Output of a DFT surrogate for possibly hypothetical materials

formula, functional, remark, work of adhesion (capped at twice the metal surface energy) [J/m^2]
Bi(0001) on MoSi2(001) (molybdenum disilicide structure), ML-r2SCAN+rVV10, this method failed a lab check, 0.61